Estimates, from a fitted model

# ML-estimated longitudinal velocity [km·s⁻¹]; ML-estimated enthalpy of formation from the elements [eV atom⁻¹]
Sr3Al2Ge3O12 is 7.0 -2.9
Mg2.99Tb0.01Sb1.5Bi0.5 is 3.66 -0.46
Cu2Ga0.16Si0.84Se3 is 3.95 -0.40
Ba2Y1.95Gd0.05O5 is 5.5 -3.5
BaAgS3 is 3.71 -1.1
TeBr2 is 2.21 -0.32
ZrZnN2 is 6.9 -1.2
ZnGeSb2 is 4.10 -0.08
BaAg2Se2 is 3.31 -1.0
Ti2.3552Mn0.2048Ir1.42Si0.02 is 5.4 -0.71
ZnAgSeO is 3.69 -0.76